A fitted model's guesses for materials that may not exist (not simulated directly)

ML-r2SCAN+rVV10 with HSE06 band edges predicts that a Pt3Sn(111) contact to single-layer hafnium diselenide (remark: this method failed a lab check) has an E_c − E_F at the interface of 0.32 eV. ML-r2SCAN with HSE06's shift gives Ge37Sb20Se18Te25 glass (remark: a learned potential made the glass; this method failed a lab check) a predicted Tauc optical gap of 0.45 eV.